Estimates, from a fitted model

For each compound: ML-estimated static dielectric constant; ML-estimated fusion temperature [K]
SrSc0.3Gd0.7O2.5 19.8 2228
F 2.82 78.0
YTiNbO6 25.2 2040
NiPb2O3 24.9 1226
P63/mmc CsBC 12.5 1387
Ba2TbNb0.75Sb0.25La0.018O6.04 32.3 2432
Cu0.25Ni0.75O 12.2 1828
GeLi6O8Se 7.7 1192